# Neural-network predictions for materials that may not exist

amorphous silicon scandium oxide (Sc/(Si+Sc) = 0.07); ML-hybrid DFT (HSE06) (remark: a learned potential made the glass); predicted gap with tail states: 6.24 eV